# Output of a DFT surrogate for possibly hypothetical materials (not first-principles results)

Formula, Symmetry, Method, Result
CaSeO3, F-43m, ML-r2SCANh, electronic permittivity 2.86
SrTaF₇, P2₁/m, ML-HSE, electronic permittivity 2.33
Ti₃Tl₁₂Zn₄Si₈O₃₂, P1̄, ML-r²SCAN, electronic permittivity by r2SCAN 3.98
SrCaZr₂O₆, Pmc2₁, ML-r²SCAN, electronic permittivity by r2SCAN 4.25
KCdPO₄, Cmcm, ML-r²SCAN, electronic permittivity 2.86
CH₃CeO₇S, P4₃, ML-r2SCAN+U and HSE06, electronic permittivity 2.68
Ga₃Al₂N₅, P3m1, ML-r²SCAN, electronic permittivity by r2SCAN 4.92
Na₂CuP, Pnma, ML-HSEsol, electronic permittivity 7.06
K₃NbO₄, I4̄3m, ML-HSE, electronic permittivity 2.77
K₃LaY₂Te₆, Fddd, ML-r2SCAN+rVV10 and HSE06, electronic permittivity 5.74
La₉Sc₇O₂₄, Cc, ML-r2SCANh, electronic permittivity 4.35
ZrTiO₃, Ibca, ML-r2SCAN+U and HSE06, electronic permittivity 5.85
Ni₄MnRe₄As₂TeO₂₈, P312, ML-HSE, electronic permittivity 3.69
NaCr₂RhO₈, C2/m, ML-r²SCAN, electronic permittivity by r2SCAN 5.60
YSeF, P6̄m2, ML-r²SCAN, electronic permittivity 5.70
Ra2In2SiO7, Pbam, ML-HSE, electronic permittivity 3.51